A fitted model's guesses for materials that may not exist (not simulated directly)

[ML-r2SCAN+rVV10] Fm-3m ThN(100) on P21/m In6S7(001): interface dipole Δ = -2.48 eV